Machine-learning estimates, not calculations

Formula & Method & Remark & Result \\
\hline
tetragonal platinum(II) sulfide (101)/rhombohedral indium monoselenide (0001) interface & ML-r²SCAN+rVV10 & - & ideal work of separation (W$_{sep}$) 0.27 J m⁻² \\
tetragonal praseodymium oxychloride (001)/cubic lithium chloride (100) interface & ML-r²SCAN+rVV10 & - & ideal work of separation (W$_{sep}$) 0.22 J m⁻² \\
I4/mmm WSi2(001) on Fm-3m ScAs(100) & ML-r²SCAN+rVV10 & - & ideal work of separation (W$_{sep}$) 1.56 J m⁻² \\
cubic rubidium chloride (100)/cubic gallium phosphide (110) interface & ML-r²SCAN+rVV10 & - & ideal work of separation (W$_{sep}$) 0.25 J m⁻² \\
fluorite-type nickel disilicide (111)/cubic TmAu(111) interface & ML-r²SCAN+rVV10 & - & ideal work of separation (W$_{sep}$) 2.68 J m⁻² \\
MoSi2-type TaNi$_2$(001)/rock-salt lanthanum bismuthide (100) interface & ML-r²SCAN+rVV10 & - & ideal work of separation (W$_{sep}$) 2.17 J m⁻² \\
I41/a ZrGeO4(001) on Fm-3m K2SnCl6(100) & ML-r²SCAN+rVV10 & - & ideal work of separation (W$_{sep}$) 0.35 J m⁻² \\
cubic dititanium carbide (100)/cubic ZrRh$_3$(100) interface & ML-r²SCAN+rVV10 & - & ideal work of separation (W$_{sep}$) 4.39 J m⁻² \\
film of Al$_3$Sc(111) on rock salt-type magnesium oxide (110) & ML-r²SCAN+rVV10 & this method failed a lab check: a work of adhesion's change between two substrates & separation work 1.7 J m⁻² \\
Fd-3m LuIr2(111) on Fm-3m Al(111) & ML-r²SCAN+rVV10 & - & ideal work of separation (W$_{sep}$) 4.12 J m⁻² \\
scheelite-type CaZnF$_4$(101)/orthorhombic TcP$_3$(100) interface & ML-r²SCAN+rVV10 & - & ideal work of separation (W$_{sep}$) 0.74 J m⁻² \\
hexagonal ZrNi$_3$(10$\bar{1}$0)/hexagonal ruthenium(10$\bar{1}$0) interface & ML-r²SCAN+rVV10 & - & ideal work of separation (W$_{sep}$) 5.8 J m⁻² \\
cubic PtAl(111)/fcc thorium(111) interface & ML-r²SCAN+rVV10 & - & ideal work of separation (W$_{sep}$) 3.93 J m⁻² \\
tetragonal zirconium dihydride (101)/cubic praseodymium hexaboride (111) interface & ML-r²SCAN+rVV10 & - & ideal work of separation (W$_{sep}$) 2.05 J m⁻² \\
tetragonal Ti$_5$Te$_4$(110)/tetragonal scandium phosphate (110) interface & ML-r²SCAN+rVV10 & this method failed a lab check: work of separation & ideal work of separation (W$_{sep}$) 0.42 J m⁻² \\
film of niobium(110) on scheelite-type calcium tungstate (001) & ML-r²SCAN+rVV10 & this method failed a lab check: a work of adhesion's change between two substrates & separation work 1.61 J m⁻² \\
orthorhombic lanthanum yttrium oxide (110)/loellingite iron diarsenide (001) interface & ML-r²SCAN+rVV10 & - & ideal work of separation (W$_{sep}$) 1.5 J m⁻² \\
hexagonal thulium(0001)/monoclinic Co$_2$Al$_9$(011) interface & ML-r²SCAN+rVV10 & - & ideal work of separation (W$_{sep}$) 3.2 J m⁻² \\
β-Mo$_2$N(101)/fcc gold(100) interface & ML-r²SCAN+rVV10 & - & ideal work of separation (W$_{sep}$) 3.8 J m⁻² \\
cubic YbHg(100)/cubic sodium chloride (100) interface & ML-r²SCAN+rVV10 & this method failed a lab check: work of separation & ideal work of separation (W$_{sep}$) 0.37 J m⁻² \\
P63/mmc Tb(10-10) on P213 PdGa(100) & ML-r²SCAN+rVV10 & - & ideal work of separation (W$_{sep}$) 2.88 J m⁻² \\
tetragonal Mo$_5$Ge$_3$(110)/chalcopyrite copper aluminum ditelluride (110) interface & ML-r²SCAN+rVV10 & this method failed a lab check: work of separation & ideal work of separation (W$_{sep}$) 1.7 J m⁻² \\
α-V$_3$S(110)/titanium disilicide (001) [Cmcm] interface & ML-r²SCAN+rVV10 & - & ideal work of separation (W$_{sep}$) 2.78 J m⁻² \\
Fm-3m HoAs(100) on I41/amd TbPO4(110) & ML-r²SCAN+rVV10 & this method failed a lab check: work of separation & ideal work of separation (W$_{sep}$) 0.88 J m⁻² \\
tetragonal hafnium dihydride (101)/B2 HoRh(110) interface & ML-r²SCAN+rVV10 & - & ideal work of separation (W$_{sep}$) 2.3 J m⁻² \\
film of copper(111) on rock salt-type vanadium carbide (001) & ML-r²SCAN+rVV10 & this method has passed no lab check, and failed one on pairs that react & separation work 2.45 J m⁻² \\
Pnnm CrB4(001) on Fm-3m Al(111) & ML-r²SCAN+rVV10 & - & ideal work of separation (W$_{sep}$) 2.94 J m⁻² \\
hexagonal zirconium(10$\bar{1}$0)/hexagonal niobium gallium carbide (10$\bar{1}$0) interface & ML-r²SCAN+rVV10 & - & ideal work of separation (W$_{sep}$) 3.12 J m⁻² \\
rock-salt holmium arsenide (100)/rhombohedral Ti$_8$C$_5$(01$\bar{1}$2) interface & ML-r²SCAN+rVV10 & - & ideal work of separation (W$_{sep}$) 1.74 J m⁻² \\
B$_{27}$-TiB(101)/tetragonal Mn$_3$Ga(001) interface & ML-r²SCAN+rVV10 & - & ideal work of separation (W$_{sep}$) 4.28 J m⁻² \\
orthorhombic dimolybdenum carbide (101)/wurtz-stannite copper zinc silicon sulfide (010) interface & ML-r²SCAN+rVV10 & this method failed a lab check: work of separation & ideal work of separation (W$_{sep}$) 2 J m⁻² \\
I4/m Nb4N5(100) on Pmn21 Te2SO7(010) & ML-r²SCAN+rVV10 & this method failed a lab check: work of separation & ideal work of separation (W$_{sep}$) 1.14 J m⁻² \\